non-crystalline phosphorus silicon lanthanum yttrium oxide (P₀.₄Si₀.₃₂La₀.₂₅Y₀.₀₃O₂.₀₆) by ML-r2SCAN+rVV10 (remark: a learned potential made the glass) -> modulus of elasticity in tension 59 GPa
ML PdS₂ supported on RuO₂(110) by ML-r2SCAN+rVV10 -> ideal work of separation (unrelaxed) 0.5 J/m²
Ir2AuH2 (P4/mnc), (112) surface by ML-r2SCAN+rVV10 -> workfunction 5.3 eV
tetragonal Pb₃Pt₂Sc₆La₃N (No. 139) by ML-r²SCAN -> ΔEf -1.1 eV/atom
tetragonal SnZrTe (No. 129), neutral Zr monovacancy (VZr), at the Zr-rich extreme by ML-r²SCAN -> ΔEf 2.3 eV
(001)-oriented monoclinic Zn₈Cu₂Fe surface (No. 12) by ML-r²SCAN -> workfunction 4.3 eV
non-crystalline S-Sb-Si (15 at.% Sb and 11 at.% Si, balance S) by ML-r2SCAN+rVV10 (remark: a learned potential made the glass) -> density (d) 2.7 g/cm^3
film of orthorhombic Ni₂Si(001) on orthorhombic RuGa₂(001) by ML-r2SCAN+rVV10 with HSE06 band edges (remark: this method failed a lab check) -> n-type SBH 0.8 eV
non-crystalline As-Te-Ga (31 at.% Te and 30 at.% Ga, balance As) by ML-r2SCAN+rVV10 (remark: a learned potential made the glass) -> ΔE_form -0.1 eV/atom
cubic CdTe(110)/rhombohedral Ba₃V₂O₈(0001) stack by ML-r2SCAN+rVV10 with HSE06 band edges -> VBO (film relative to the substrate) 1.0 eV
amorphous Fe51Al37Y12 oxide by ML-r2SCAN with HSE06's shift (remark: a learned potential made the glass; this method failed a lab check) -> predicted Tauc gap 4.2 eV
rhombohedral In₂Zn₃Se₆ (No. 146), In monovacancy (VIn) by ML-r2SCAN+rVV10 with HSE06 band edges (remark: further charges may be stable) -> acceptor ionization energy (-1/0) 0.7 eV
(110)-oriented orthorhombic NbRbB₂O₆ surface (No. 31), from the bulk band edges by ML-r²SCAN -> IP 6.5 eV
a-Mo-B-Y-Si (24 at.% B, 11 at.% Y and 7 at.% Si, balance Mo) by ML-r²SCAN (remark: a learned potential made the glass; the modulus is about 15% above a fully relaxed glass's) -> modulus of elasticity in tension 169 GPa
(101̄0)-oriented rhombohedral C₃O surface (No. 167) by ML-PBEsol -> surface energy σ 0.3 J/m²
B8O (Cm) by ML-r²SCAN -> directionally averaged lattice thermal conductivity κl at 300 K for a monoisotopic composition (Peierls–Boltzmann equation, r2SCAN) 129 W/m·K
ZrB₁₂ contact to CdSe(101̄0) by ML-r²SCAN -> energy per unit interface area 1.6 J/m²
monoclinic Zr₂S (No. 12) by ML-HSE06 -> predicted band gap 0.0 eV
cubic Na₂S(110) covered by cubic PdGa(100) by ML-r2SCAN+rVV10 (remark: this method failed a lab check) -> work of separation 0.8 J/m²
(100)-oriented orthorhombic CrBaN₂ surface (No. 64) by ML-RPBE -> adsorption energy of atomic sulfur at the GGA-RPBE level -1.6 eV
hexagonal Zr₅Al₃C(0001) covered by cubic ScPtSb(110) by ML-r2SCAN+rVV10 (remark: this method failed a lab check) -> work of separation 2.8 J/m²
trigonal RuTaCaO₆ (No. 162), interstitial Ca (Caᵢ) diffusion, ion charge: 2, path: the easiest by ML-HSE06 on a learned potential's paths -> migration barrier 0.9 eV
cubic Ga₁₂CoY₄ (No. 229) by ML-r²SCAN -> shear elastic modulus 60 GPa
(0001)-oriented trigonal Ca₄Cu₃P₈PdO₃₂ surface (No. 147) by an ML model of the study of adsorption in HSE06 (starting from r2SCAN's structures) -> HSE06 ΔE_ads(F) 1.8 eV
rhombohedral TiNa₂Si₃O₉ (No. 146) by ML-r²SCAN -> ΔEf -2.9 eV/atom
non-crystalline Si₃₀Ba₄.₈Al₂.₂O₅₂.₂N₁₀.₇ by ML-r2SCAN+rVV10 (remark: a learned potential made the glass) -> modulus of elasticity in tension 79 GPa
film of TiAl(101) on Mg-terminated cubic perovskite-structured KMgF₃(001) by ML-r2SCAN+rVV10 with HSE06 band edges -> n-type SBH 3.6 eV
(001)-oriented orthorhombic Al₃MgDy₄B₁₆ surface (No. 25) by ML-r²SCAN -> surface energy σ 2.1 J/m²
CsTaV2O8 (P21/m) by ML-HSE06 -> optical dielectric constant 3.4
non-crystalline (Bi₀.₅₅Al₀.₄₅)₂O₃ by ML-r²SCAN (remark: a learned potential made the glass) -> static dielectric constant 18
monoclinic gallium tantalate (GaTaO₄) (No. 13) by ML-r2SCAN+U -> predicted band gap 4.1 eV
hexagonal Bi₉CdZn₃Al₄La₃S₂₈ (No. 173), La–Al antisite pair, charge: 0 by ML-r2SCAN+rVV10 -> antisite pair formation energy (nearby sites) 2.2 eV